Estimates, from a fitted model

# ML-estimated average volume per atom [Å³]; ML-estimated isotropic shear modulus [gigapascals]; ML-estimated Debye temperature θ_D [K]
Cl2IP3: 28 6.6 159
H4INaS2: 21 4.02 157
ClCuH6N2: 10.5 9.8 299
GaB6H6C2Br6: 17.7 5.6 176
tetragonal CsGa3H2NO2 (No. 113): 16.4 23.1 279
PrZn4P12: 19.1 44.1 393
AsCl10H2Tl: 25 4.43 138
CdCl2H7N3O3Pr5: 14.3 31.6 292